# Properties predicted by machine learning (not simulated directly)

Compound, Space group, Case, Method, Remark, Result
"KSb₀.₇₅Nb₀.₂₅O₃/KNbO₃, strained to SrTiO₃ (001)", -, -, an ML model of a dielectric-dependent hybrid + spin-orbit coupling, this method failed a lab check, valence band offset ΔEv (positive if lower in the second layer) -0.51 eV
non-crystalline Si₇₅As₂₁Se₄, -, -, ML-r2SCAN+rVV10, a learned potential made the glass, formation energy per atom (E_form) 0.09 eV per atom
calcium vanadium oxide (Ca₂VO₄), #55, "(110) slab, from the bulk band edges", ML-hybrid DFT (HSE06), -, VBM depth below vacuum 3.69 eV
WRe5Ga6Si6, Pmm2, -, ML-DFT (r2SCAN), -, ρ(300 K) 61 μΩ cm
Rh(111) contact to 1L-ZrS₂, -, -, ML-r2SCAN+rVV10 with HSE06 band edges, this method failed a lab check, n-type SBH 0.64 eV
two-layer ZrTeSe slab, -, -, ML-r2SCAN+rVV10, this method failed a lab check, interfacial work of separation 0.295 J m⁻²
PbTc on amorphous ZrO2 with 2 O/nm² between them, -, -, ML-DFT (r2SCAN), a learned potential made the glass; this method failed a lab check, metal gate effective work function 4.39 eV
amorphous La52Al48 oxynitride with 16% N, -, -, ML-DFT (r2SCAN), a learned potential made the glass, static relative permittivity 18.7
TlCdGe3Te4P3, P3, "Te migration by the vacancy mechanism, charge: 3, path: the easiest", ML-HSE06 on a learned potential's paths, -, migration energy 0.98 eV
Zr5Si3, P63/mcm, (10-12) surface, ML-r2SCAN+rVV10, -, work function φ 3.90 eV
IrMg3, P4/mmm, (111) surface, ML-DFT (r2SCAN), -, work function φ 3.90 eV
double perovskite barium calcium tungstate, #225, "neutral missing O atom, oxygen-rich environment", ML-DFT (r2SCAN), -, E_f 6.24 eV